Fe4Al8C3O12 (space group Cmc2_1)
functional: ML-r²SCAN
valence-band hole effective mass: 16.5 m_0

Sc2YK3Se6 (space group C2/m)
functional: ML-r²SCAN+rVV10
valence-band hole effective mass: 0.63 m_0

SnCu2BaS4 (space group C2)
functional: ML-r²SCAN+rVV10
valence-band hole effective mass: 0.92 m_0

C12H11FeNO5S (space group P-1)
functional: ML-r²SCAN+rVV10
valence-band hole effective mass: 25.1 m_0

S28H30Br4O4 (space group P-1)
functional: ML-r²SCAN+rVV10
valence-band hole effective mass: 8.6 m_0

Bi2Am2AsP3O16 (space group Pnma)
functional: ML-r²SCAN
valence-band hole effective mass: 40 m_0

VSb8P7O40 (space group P1)
functional: ML-r²SCAN
valence-band hole effective mass: 17.5 m_0

HgCaSr2Ba2S6 (space group P1)
functional: ML-r²SCAN+rVV10
valence-band hole effective mass: 1.59 m_0

VSrOF5 (space group P2_1/c)
functional: ML-r²SCAN
valence-band hole effective mass: 15.2 m_0

WSr6O6F6 (space group R-3)
functional: ML-r²SCAN+rVV10
valence-band hole effective mass: 13.9 m_0

TaBa2Li3N4 (space group C2/c)
functional: ML-r²SCAN
valence-band hole effective mass: 2.85 m_0

SnAl2BeSb4 (space group I-42m)
functional: ML-r²SCAN+rVV10
valence-band hole effective mass: 0.300 m_0

SnSe (space group Cm)
functional: ML-r²SCAN+rVV10
valence-band hole effective mass: 0.34 m_0

ScMoB2O6 (space group C2/c)
functional: ML-r²SCAN
valence-band hole effective mass: 8.3 m_0

Nb2SnTi3O13 (space group Amm2)
functional: ML-r²SCAN+U
valence-band hole effective mass: 2.37 m_0

CrI2 (space group C2/m)
functional: ML-r²SCAN+U+rVV10
valence-band hole effective mass: 2.08 m_0

TlNa2K3Cl6 (space group C2/m)
functional: ML-r²SCAN+rVV10
valence-band hole effective mass: 3.3 m_0

C18H13ClN2O (space group P-1)
functional: ML-r²SCAN+rVV10
valence-band hole effective mass: 8.2 m_0

TaLu2SbO8 (space group P2_1)
functional: ML-r²SCAN+U
valence-band hole effective mass: 6.1 m_0

InNiTlI6 (space group P312)
functional: ML-r²SCAN+rVV10
valence-band hole effective mass: 0.93 m_0

Ga4CdAs4Se (space group R3m)
functional: ML-r²SCAN+rVV10
valence-band hole effective mass: 0.46 m_0

IrBiBa2O6 (space group P-1)
functional: ML-r²SCAN
valence-band hole effective mass: 3.02 m_0

(NH4)2PdBr4·2H2O (space group P42/mnm)
functional: ML-r²SCAN+rVV10
valence-band hole effective mass: 2.32 m_0

Tl3AlCl6 (space group Cmc21)
functional: ML-r²SCAN+rVV10
valence-band hole effective mass: 2.10 m_0